formula  space group  theory  largest longitudinal e [C/m²]
BaSe4V  #33  ML-r2SCAN and HSE06  0.28